# Approximate values from a learned model for known or invented materials (not first-principles results)

formula; space group; case; functional; surface formation energy [J/m²]
Pb2SSe; R-3m; (01-12) surface; ML-DFT-r2SCAN; 0.27